CaLa₂Ni₈Pd (R-3m, No. 166) by ML-DFT (r2SCAN) → plasma frequency 2.4 eV
Fe(110) on AlN(10−10) (wurtzite structure) by ML-r²SCAN+rVV10 with HSE06 band edges → n-type Schottky barrier 2.9 eV
NaSn2Bi2AsSe2S2 (C2/m), (31-2) surface by ML-r²SCAN+rVV10 → ionization potential 4.4 eV
3C-SiC channel with an AlTaO₄ dielectric by ML-r²SCAN with hybrid band edges (remark: a learned potential made the glass; this method failed a lab check) → electron barrier height 1.7 eV
amorphous Si–Al–Ba–O (15.8 at.% Si, 14.3 at.% Al, 8.5 at.% Ba and 61.5 at.% O) by ML-DFT (r2SCAN) (remark: a learned potential made the glass) → predicted band gap (tail states included) 4.2 eV
Sc8NiZn2 (C2/m), (20-1) surface by ML-DFT (r2SCAN) → workfunction 3.3 eV
NaSr₅GdMg₅O₁₂ (P2₁/m, No. 11) by ML-DFT (r2SCAN) → elastic shear modulus 68 GPa
K5InSe4 (P21/c), neutral K vacancy, K-rich by ML-r²SCAN+rVV10 → E_f 3.1 eV